Machine-learning estimates, not calculations

| Compound | Method | Remark | Interfacial work of separation [J m-2] |
|---|---|---|---|
| Pm-3m VRh3(110) on Fm-3m CoSi2(110) | ML-r2SCAN+rVV10 | - | 4.9 |
| film of cubic Pd16S7(110) on hexagonal V2GaC(0001) | ML-r2SCAN+rVV10 | - | 4.4 |
| film of tetragonal Hf5Te4(110) on cubic TiRu(110) | ML-r2SCAN+rVV10 | - | 2.4 |
| I41md TaP(001) on Pnma NiGe(001) | ML-r2SCAN+rVV10 | - | 4.1 |
| P63mc CdSe(11-20) on I-43d Sc4C3(100) | ML-r2SCAN+rVV10 | - | 1.6 |
| film of tetragonal Nb5Ge3(110) on cubic YNi2(110) | ML-r2SCAN+rVV10 | - | 4 |
| film of orthorhombic Nb3B4(101) on tetragonal Pt2Si(101) | ML-r2SCAN+rVV10 | - | 3.5 |
| P63/mmc SrCuAs(0001) on Fddd RuGa2(010) | ML-r2SCAN+rVV10 | - | 1.3 |
| film of hexagonal Tl(10-10) on orthorhombic Pd3S(001) | ML-r2SCAN+rVV10 | - | 2.1 |
| film of tetragonal ZrH2(101) on cubic MgO(100) | ML-r2SCAN+rVV10 | this method failed a lab check: work of separation | 1 |
| film of cubic MgAu(110) on cubic CoSi2(111) | ML-r2SCAN+rVV10 | - | 2.2 |
| film of hexagonal ZrB2(0001) on cubic Ag(110) | ML-r2SCAN+rVV10 | - | 2.9 |
| film of cubic Co2FeAl(111) on hexagonal CaAgP(10-10) | ML-r2SCAN+rVV10 | this method failed a lab check: work of separation | 3.3 |
| film of hexagonal Tc(0001) on cubic InSb(111)A | ML-r2SCAN+rVV10 | this method failed a lab check: work of separation | 2.4 |
| film of hexagonal Tb(10-11) on hexagonal Pd2Si(10-10) | ML-r2SCAN+rVV10 | - | 3.7 |
| Im-3m W(110) on Fm-3m CsF(100) | ML-r2SCAN+rVV10 | this method failed a lab check: work of separation | 0.3 |
| film of orthorhombic ZrSi2(001) on cubic LaRh2(110) | ML-r2SCAN+rVV10 | - | 3.9 |
| film of tetragonal Hf2Ge(211) on cubic Ag(100) | ML-r2SCAN+rVV10 | - | 2.5 |
| film of tetragonal CoPt(001) on trigonal MgCl2(0001) | ML-r2SCAN+rVV10 | this method failed a lab check: work of separation | 0.2 |
| P-421m BaS3(100) on F-43m SiC(100) | ML-r2SCAN+rVV10 | - | 3.2 |
| film of cubic ErMg(100) on orthorhombic NiB(010) | ML-r2SCAN+rVV10 | - | 3.2 |
| film of tetragonal NbGa3(001) on rhombohedral InF3(0001) | ML-r2SCAN+rVV10 | this method failed a lab check: work of separation | 1 |
| I41md NbAs(103) on Immm Sr2PdO3(101) | ML-r2SCAN+rVV10 | this method failed a lab check: work of separation | 0.8 |
| film of orthorhombic Rb2S3(010) on tetragonal ZnAl2Se4(100) | ML-r2SCAN+rVV10 | - | 0.3 |
| film of cubic Ta(110) on hexagonal NbSi2(0001) | ML-r2SCAN+rVV10 | - | 5.1 |
| P-3m1 SiTe2(0001) on Pm-3m FeRh(111) | ML-r2SCAN+rVV10 | - | 2.3 |
| film of cubic ScRh3(100) on cubic Li2O(111) | ML-r2SCAN+rVV10 | this method failed a lab check: work of separation | 1 |
| Pmmn Cu3Al(100) on I4/mcm Mo5Si3(110) | ML-r2SCAN+rVV10 | - | 3.5 |
| film of hexagonal C(0001) on rhombohedral Sr3P2O8(0001) | ML-r2SCAN+rVV10 | this method failed a lab check: work of separation | 0.4 |
| film of orthorhombic Pb2OClF(010) on hexagonal Al5C3N(0001) | ML-r2SCAN+rVV10 | - | 0.3 |
| Pm-3m MgAg(100) on Ibam Ba2ZnAs2(010) | ML-r2SCAN+rVV10 | this method failed a lab check: work of separation | 0.9 |
| film of tetragonal NbRu(101) on trigonal Te(10-10) | ML-r2SCAN+rVV10 | this method failed a lab check: work of separation | 2.8 |